Machine-learning estimates (not first-principles results)

* RaPd2Al3 in P6/mmm, (21-31) surface: ML-r²SCAN surface energy 0.88 J/m²
* MnRbAs in P4/nmm, #129, (001) face, from the bulk band edges: ML-HSE ionization potential 1.79 eV
* Mn3B4 in P63/mmc, (0001) surface: ML-GGA-PBEsol work function 4.27 eV
* RhCa2As2 in C2/m, #12, (11-1) face: ML-r²SCAN surface energy 0.71 J/m²
* LiCa2CrF8 in Cmmm: ML-r2SCAN+U mean electron effective mass 10.8 electron masses
* tetragonal AlGaAs2(001) [zincblende (100)] covered by rock-salt LiF(100): ML-r2SCAN+rVV10 (remark: this method failed a lab check) work of separation 0.34 J/m²
* Ga0.5In0.5As–In0.8125Ga0.1875As0.4375Sb0.5625 heterointerface (substrate: AlAs0.1875Sb0.8125(110)): ML-HSE06 with spin–orbit coupling (remark: this method failed a lab check) hole barrier from the first layer into the second -0.47 eV
* Ac3PPo3 in R3c, (10-14) surface: ML-r²SCAN ionization potential 4.32 eV
* InAl3La4Ge4Te16 in P1, #1: ML-r2SCAN+rVV10 hole mass 1.22 m_e
* a-Ga2Hf2O7/ML WSe2 stack: ML-r2SCAN with hybrid band edges (remark: a learned potential made the glass; this method failed a lab check) electron barrier 0.67 eV
* scandium borate (ScBO3) in P-62c, #190, (10-12) face: ML-r²SCAN surface energy 1.09 J/m²
* InBiNa2S4 in P2/m, #10: ML-r2SCAN+rVV10 estimated band gap 1.62 eV
* Ca9As2Te6 in P-31m, #162: ML-r2SCAN+rVV10 bulk modulus 38.4 GPa
* Sn2Mg2Rb3Cs in Pm, #6: ML-r2SCAN+rVV10 estimated band gap 0.33 eV
* Mg0.36Si0.34Al0.3Ox glass: ML-r²SCAN (remark: a learned potential made the glass) formation energy -2.98 eV/atom
* (Ti,La)Ox-inserted amorphous SiO2/HfO2 (inserted cations: 75% Ti, 25% La): ML-r²SCAN (remark: a learned potential made the glass; this method failed a lab check; the HfO2 is largely crystalline) threshold shift -0.219 V
* Ga0.6875In0.3125As–Ga0.5625Al0.4375As heterointerface (substrate: GaAs0.3125Sb0.6875(110)): ML-HSE06 with spin–orbit coupling (remark: this method failed a lab check) electron barrier from the first layer into the second 0.50 eV
* Li2BF5 in Cmcm, (001) surface, from the bulk band edges: ML-HSE ionization potential 10.41 eV
* amorphous Ge49In9Te42: ML-r2SCAN with HSE06's shift (remark: a learned potential made the glass; this method failed a lab check) estimated Tauc gap 0.32 eV
* CuCoF4 in Cmc2_1, #36, (041) face, from the bulk band edges: ML-HSE ionization potential 8.15 eV
* Cd2PtCa in Cmcm, #63, (010) face: ML-r²SCAN adsorption energy of H2O by r2SCAN -0.75 eV
* Mg4Ag3Al in P4/mmm, Al and Mg on each other's sites, charge: 0: ML-r²SCAN energy to exchange two nearby atoms 0.18 eV
* CaBr2·6H2O in P321, #150: ML-HSE electronic permittivity 2.50
* orthorhombic Ag2SiO3(001) covered by orthorhombic LiC(101): ML-r2SCAN+rVV10 (remark: this method failed a lab check) work of separation 1.39 J/m²
* Ti(0001)/B2O3(01−11) (trigonal boria type) stack: ML-r2SCAN+rVV10 with HSE06 band edges electron barrier 3.19 eV
* Ge–ZnSe0.75S0.25 heterointerface (substrate: AlAs0.4375P0.5625(001)): ML-HSE06 with spin–orbit coupling (remark: this method failed a lab check) hole barrier from the first layer into the second 1.69 eV
* CuNdSrS3 in Pnma, #62, neutral vacant S site, S-rich: ML-r2SCAN+rVV10 formation energy 4.06 eV
* C12H15F3O in P-1, #2: ML-r2SCAN+rVV10 mean electron effective mass 6.8 electron masses
* SrBaOx glass (Sr:Ba = 74:26): ML-r2SCAN+rVV10 (remark: a learned potential made the glass) formation energy -2.77 eV/atom
* PbPt24Ni6Ca in P4/mmm, #123, neutral vacant Pt site, Pt-rich: ML-r²SCAN formation energy 0.43 eV
* GdPdCd in P-62m: ML-r²SCAN formation energy -0.71 eV per atom
* tetragonal BiOCl(001) covered by hexagonal CdS(10-10): ML-r2SCAN+rVV10 with HSE06 band edges valence offset (film less substrate) 1.84 eV